crystal; functional; result
Ti(0001) (P6₃/mmc)/LaMg₃(111) (Fm-3m) junction; ML-r²SCAN+rVV10; work function difference (Ti minus LaMg₃) 1.46 eV
I-4 Ni3P(100) on P-6m2 LiPd(10-11); ML-r²SCAN+rVV10; work function difference (Ni₃P minus LiPd) 1.18 eV